Estimates for ideal, clean interfaces

| formula | functional | remark | interfacial work of separation [J/m²] |
|---|---|---|---|
| Fd-3m PrPt<sub>2</sub>(100) grown on Pnnm CrB<sub>4</sub>(101) | ML-predicted r²SCAN+rVV10 | - | 3.45 |
| Pnma SnSe(100) grown on P-42<sub>1</sub>m BaTe<sub>3</sub>(100) | ML-predicted r²SCAN+rVV10 | - | 0.34 |
| P-3m1 Co2AlSi2(11-20) on Fm-3m Al(100) | ML-predicted r²SCAN+rVV10 | - | 2.78 |
| I4/mmm In(001) grown on Cmcm Pd<sub>3</sub>S(110) | ML-predicted r²SCAN+rVV10 | - | 2.61 |
| Pm-3n Mo<sub>3</sub>Ge(110) grown on Fm-3m Al(110) | ML-predicted r²SCAN+rVV10 | - | 4.68 |
| Pm-3m Fe<sub>4</sub>N(110) grown on Fm-3m CeO<sub>2</sub>(110) | ML-predicted r²SCAN+rVV10 | this method failed a lab check: work of separation | 3.16 |
| R-3m LaCuO<sub>2</sub>(11-20) grown on P-42<sub>1</sub>m BaS<sub>3</sub>(101) | ML-predicted r²SCAN+rVV10 | - | 0.62 |
| Pm-3m AuZn(110) grown on Fm-3m Au(100) | ML-predicted r²SCAN+rVV10 | - | 2.44 |
| Fm-3m NaCl(100) grown on I-43m Ca<sub>4</sub>Al<sub>6</sub>O<sub>13</sub>(100) | ML-predicted r²SCAN+rVV10 | - | 0.62 |
| Pt(001)/TaN-terminated ε-Fe2N-type Ta<sub>2</sub>N(−12−11) stack | ML-predicted r²SCAN+rVV10 | this method has passed no lab check, and failed one on pairs that react | 5.37 |
| Pnma HfSi(210) grown on P6<sub>3</sub>/mmc Ti(10-11) | ML-predicted r²SCAN+rVV10 | - | 3.63 |
| P-3m1 Zr<sub>5</sub>Te<sub>6</sub>(11-20) grown on Fm-3m AgBr(111) | ML-predicted r²SCAN+rVV10 | this method failed a lab check: work of separation | 1.19 |
| P63/mmc Ti(0001) on Pbca ZnSb(010) | ML-predicted r²SCAN+rVV10 | this method failed a lab check: work of separation | 2.43 |
| Fm-3m ThGe(100) grown on Pmmm KAuO<sub>2</sub>(010) | ML-predicted r²SCAN+rVV10 | this method failed a lab check: work of separation | 0.28 |
| P63/mmc Hf(10-10) on C2/c ZnSiO3(100) | ML-predicted r²SCAN+rVV10 | this method failed a lab check: work of separation | 3.24 |
| Pnma PtSi(101) grown on C2/m Pt<sub>3</sub>Si(10-1) | ML-predicted r²SCAN+rVV10 | - | 3.03 |
| Fm-3m Rh(110) grown on R3m MoS<sub>2</sub>(0001) | ML-predicted r²SCAN+rVV10 | this method failed a lab check: work of separation | 1.87 |
| P6/mmm VB<sub>2</sub>(10-12) grown on Fddd TiGe<sub>2</sub>(010) | ML-predicted r²SCAN+rVV10 | - | 3.12 |
| P6<sub>3</sub>/mmc VP(10-10) grown on Cmcm SnSe(010) | ML-predicted r²SCAN+rVV10 | this method failed a lab check: work of separation | 0.51 |
| P6/mmm CoSn(20-21) grown on Pm-3m PdCu<sub>3</sub>(110) | ML-predicted r²SCAN+rVV10 | - | 2.66 |
| R-3 CaPtF<sub>6</sub>(01-12) grown on P-4m2 HgCdTe<sub>2</sub>(100) [zincblende (110)] | ML-predicted r²SCAN+rVV10 | - | 0.38 |
| Pmn2<sub>1</sub> Cu<sub>2</sub>HgSiS<sub>4</sub>(010) grown on I4/mmm Cs<sub>2</sub>HgO<sub>2</sub>(101) | ML-predicted r²SCAN+rVV10 | - | 0.24 |
| I4/mcm CuAl<sub>2</sub>(110) grown on P4/mbm Nb<sub>3</sub>B<sub>2</sub>(111) | ML-predicted r²SCAN+rVV10 | - | 3.86 |
| C2/m NbTe<sub>2</sub>(10-1) grown on Pm-3m LaCd(111) | ML-predicted r²SCAN+rVV10 | - | 1.62 |